Machine-learning estimates, not calculations

Task: estimate the estimated r2SCAN+rVV10 result for C2 Ni$_{5}$Ge$_{3}$(100) with a C2/m Pt$_{3}$Si(110) overlayer.
Answer: work of separation 3.34 J/m²

Task: estimate the estimated r2SCAN+rVV10 result for Fd-3m Y$_{2}$Ti$_{2}$O$_{7}$(110) with a Pm-3m ThRh$_{3}$(110) overlayer (remark: this method failed a lab check: work of separation).
Answer: work of separation 1.54 J/m²

Q: What does estimated r2SCAN+rVV10 give for P6$_{3}$/mcm Nb$_{5}$N$_{6}$(10-10) with a Fm-3m LaTe(100) overlayer?
A: The work of separation is 2.27 J/m².

Task: estimate the estimated r2SCAN+rVV10 result for Pm-3m TmTl(100) with a Fd-3m Bi$_{2}$Ru$_{2}$O$_{7}$(100) overlayer.
Answer: work of separation 4.71 J/m²

Task: estimate the estimated r2SCAN+rVV10 result for P63/mmc Hf(0001) on R-3m SrSn2As2(0001).
Answer: work of separation 1.59 J/m²

Task: estimate the estimated r2SCAN+rVV10 result for P-3m1 Pr$_{2}$O$_{2}$S(01-11) with a Pm-3m BaMoO$_{3}$(100) overlayer (remark: this method failed a lab check: work of separation).
Answer: work of separation 1.64 J/m²

Q: What does estimated r2SCAN+rVV10 give for I4/mcm TiSb$_{2}$(101) with a Fm-3m Ir(100) overlayer?
A: The work of separation is 4.2 J/m².

Task: estimate the estimated r2SCAN+rVV10 result for P2$_{1}$/c La$_{2}$SiO$_{5}$(100) with a P2$_{1}$/c TaON(100) overlayer.
Answer: work of separation 1.43 J/m²

Q: What does estimated r2SCAN+rVV10 give for I4/mcm Co$_{2}$B(110) with a P4/mmm NbRu(110) overlayer?
A: The work of separation is 5.54 J/m².

Task: estimate the estimated r2SCAN+rVV10 result for P6$_{3}$/mmc Ti$_{2}$GaN(0001) with a P2$_{1}$/m ZrTe$_{3}$(001) overlayer.
Answer: work of separation 2.42 J/m²

Q: What does estimated r2SCAN+rVV10 give for P63/mmc Na3As(10-10) on P-3m1 Nd2O3(0001)?
A: The work of separation is 0.5 J/m².

Q: What does estimated r2SCAN+rVV10 give for P6$_{3}$/mmc ScAl$_{3}$C$_{3}$(10-10) with a Pmc2$_{1}$ InGaN$_{2}$(010) [wurtzite (10-10)] overlayer?
A: The work of separation is 1.87 J/m².

Task: estimate the estimated r2SCAN+rVV10 result for I-42d ZnSnAs$_{2}$(100) with a Fm-3m ThP(100) overlayer (remark: this method failed a lab check: work of separation).
Answer: work of separation 1.43 J/m²

Task: estimate the estimated r2SCAN+rVV10 result for Im-3m Mo(110) with a Pnma Ni$_{2}$Si(001) overlayer.
Answer: work of separation 4.89 J/m²

Task: estimate the estimated r2SCAN+rVV10 result for P312 SrGeTeO$_{6}$(11-20) with a Pnma Ni$_{2}$Ge(101) overlayer (remark: this method failed a lab check: work of separation).
Answer: work of separation 1.73 J/m²

Q: What does estimated r2SCAN+rVV10 give for P2/c ScNbO$_{4}$(010) with a Pnma TcP$_{3}$(100) overlayer?
A: The work of separation is 0.71 J/m².

Q: What does estimated r2SCAN+rVV10 give for cubic ZnAl₂S₄(110) grown on cubic Cs₂PtCl₆(110)?
A: The work of separation is 0.29 J/m².

Task: estimate the estimated r2SCAN+rVV10 result for P4$_{2}$/mnm V$_{8}$N(100) with a Fm-3m HfC(100) overlayer.
Answer: work of separation 4.02 J/m²

Q: What does estimated r2SCAN+rVV10 give for Pmn2$_{1}$ Cu$_{2}$CdSiS$_{4}$(010) with a C2/c BiVO$_{4}$(11-1) overlayer?
A: The work of separation is 0.42 J/m².

Q: What does estimated r2SCAN+rVV10 give for R-3m MoB2(10-14) on Imma SiB3(110) (remark: this method failed a lab check: work of separation)?
A: The work of separation is 3 J/m².

Q: What does estimated r2SCAN+rVV10 give for Pbcn W$_{2}$C(111) with a Fm-3m Th(100) overlayer?
A: The work of separation is 3.88 J/m².

Q: What does estimated r2SCAN+rVV10 give for Zr(0001) on top of NiGe(210) (remark: this method has passed no lab check, and failed one on pairs that react)?
A: The work of separation is 3.43 J/m².

Task: estimate the estimated r2SCAN+rVV10 result for Fdd2 Ag$_{2}$O$_{3}$(010) with a P2$_{1}$2$_{1}$2$_{1}$ BaSiO$_{3}$(001) overlayer.
Answer: work of separation 1.26 J/m²

Q: What does estimated r2SCAN+rVV10 give for P4/nmm BaHI(001) with an I4$_{1}$/amd Sn(110) overlayer (remark: this method failed a lab check: work of separation)?
A: The work of separation is 0.24 J/m².

Task: estimate the estimated r2SCAN+rVV10 result for P42/mnm NiF2(100) on P4/nmm PrOI(001).
Answer: work of separation 0.23 J/m²

Task: estimate the estimated r2SCAN+rVV10 result for Pm-3m CsPbCl$_{3}$(100) with an Imm2 Cu$_{2}$GeTe$_{3}$(010) overlayer (remark: this method failed a lab check: work of separation).
Answer: work of separation 0.37 J/m²

Task: estimate the estimated r2SCAN+rVV10 result for Fm-3m NdSb(100) with a Pm-3m ScPt(110) overlayer.
Answer: work of separation 1.52 J/m²

Task: estimate the estimated r2SCAN+rVV10 result for P6/mmm TaB2(10-11) on I4/mmm Th2N2Te(101) (remark: this method failed a lab check: work of separation).
Answer: work of separation 0.96 J/m²

Task: estimate the estimated r2SCAN+rVV10 result for Pbca HfO$_{2}$(010) with a Pm-3m HfRu(100) overlayer (remark: this method failed a lab check: work of separation).
Answer: work of separation 3.24 J/m²

Task: estimate the estimated r2SCAN+rVV10 result for tetragonal AgYTe₂(001) grown on tetragonal Cu₂ZnGeS₄(001).
Answer: work of separation 0.65 J/m²

Task: estimate the estimated r2SCAN+rVV10 result for Fm-3m LuS(100) on I4/mmm TiGa3(001).
Answer: work of separation 2.48 J/m²

Task: estimate the estimated r2SCAN+rVV10 result for R-3m NaHoS$_{2}$(10-11) with a P6$_{3}$/mmc RhTe(10-11) overlayer (remark: this method failed a lab check: work of separation).
Answer: work of separation 1.1 J/m²